| compound | space group | functional | result |
|---|---|---|---|
| Sc2Al2In6Pt3Au9 | P1, no. 1 | ML-r2SCAN | intraband plasma frequency 4.02 eV |
| Ta4B3Rh4C | C2/c | ML-r2SCAN | intraband plasma frequency 3.28 eV |
| TaAu4Zn5 | P-4m2, no. 115 | ML-r2SCAN | intraband plasma frequency 5.57 eV |
| ReAl4 | Imma | ML-r2SCAN, from the Fermi surface | ⟨ω_p⟩ 2.92 eV |
| Ba2Sr2NiRh2Au | Amm2, no. 38 | ML-r2SCAN | intraband plasma frequency 2.14 eV |
| MnNi2Ir | Pmmn, no. 59 | ML-r2SCAN | intraband plasma frequency 3.25 eV |
| VNi5Ag2MoRh5 | P2/c | ML-r2SCAN | intraband plasma frequency 3.04 eV |
| YZrP | I4/mmm, no. 139 | ML-r2SCAN | intraband plasma frequency 3.54 eV |
| Lu3Cu4Sn4 | Immm, no. 71 | ML-r2SCAN | intraband plasma frequency 3.30 eV |
| Pr2ScPd4Ga3 | P-4m2, no. 115 | ML-r2SCAN | intraband plasma frequency 3.48 eV |
| BaFe2C2 | I4/mmm, no. 139 | ML-r2SCAN | intraband plasma frequency 2.06 eV |
| Ca3HfPd4 | P4/mmm, no. 123 | ML-r2SCAN | intraband plasma frequency 4.41 eV |
| NdPd2Si2 | I4/mmm | ML-r2SCAN | intraband plasma frequency 5.43 eV |
| Sr4IrPt | C2/c, no. 15 | ML-r2SCAN+rVV10 | intraband plasma frequency 2.35 eV |
| Au4ZnSnSb2 | I4/mmm, no. 139 | ML-r2SCAN | intraband plasma frequency 8.49 eV |
| ScAs2Ru5B2 | Cmmm, no. 65 | ML-r2SCAN | intraband plasma frequency 3.12 eV |
| AgSnBi2Pt3S6 | P-42m | ML-r2SCAN+rVV10 | intraband plasma frequency 2.39 eV |
| Sc2Fe2Ge | Immm, no. 71 | ML-r2SCAN | intraband plasma frequency 2.80 eV |
| CaNiRuB2 | C2/c, no. 15 | ML-r2SCAN | intraband plasma frequency 2.04 eV |
| SrAu4Ge3 | P4/mmm, no. 123 | ML-r2SCAN | intraband plasma frequency 5.34 eV |
| CaLa2Ga2 | P4/mbm, no. 127 | ML-r2SCAN | intraband plasma frequency 2.30 eV |
| TaRhIr2 | P4/mmm, no. 123 | ML-r2SCAN | intraband plasma frequency 5.72 eV |
| NbIr6Bi4 | P-6m2, no. 187 | ML-r2SCAN | intraband plasma frequency 2.90 eV |
| V2ZnSi3 | C2, no. 5 | ML-r2SCAN | intraband plasma frequency 2.54 eV |